Q: What does ML-RPBE give for a BaW6O12(10-11) slab (R-3)?
A: The hydrogen adsorption energy calculated with the RPBE functional is 0.44 eV.

Task: estimate the ML model of the study of adsorption in HSE06 (starting from r2SCAN's structures) result for an InV6Se8(11-20) slab (P-6).
Answer: E_ads of CO (HSE06) -1.23 eV

Q: What does ML-RPBE give for an InNiAg3(0 1 0) slab (Pnma)?
A: The chlorine adsorption energy calculated with the RPBE functional is -0.82 eV.

Task: estimate the ML-r2SCAN result for a Zr2FeCo3(10-10) slab (P6_3/mmc).
Answer: DFT-r2SCAN adsorption energy of atomic fluorine -2.70 eV

Task: estimate the ML-RPBE result for a MnPo2(1 0 0) slab (Pa-3).
Answer: hydrogen adsorption energy calculated with the RPBE functional 0.62 eV

Task: estimate the ML-BEEF-vdW, on RPBE's structures result for a Fe9GaGe2(0001) slab (P6_3/mmc).
Answer: H adsorption energy (BEEF-vdW) -0.67 eV

Task: estimate the ML-RPBE result for the (11-21) surface of Zr2CoNiP2 (P-62m).
Answer: hydrogen adsorption energy calculated with the RPBE functional -0.94 eV

Task: estimate the ML model of the study of adsorption in HSE06 (starting from r2SCAN's structures) result for a HfSnC(1 0 0) slab (Cmmm).
Answer: hybrid-DFT (HSE06) adsorption energy for *H -0.08 eV